Estimated by a model fitted to DFT

monoclinic ZrO2 (P21/c), interstitial H next to interstitial N by ML-HSE06 -> binding energy for all-neutral constituents 3.45 eV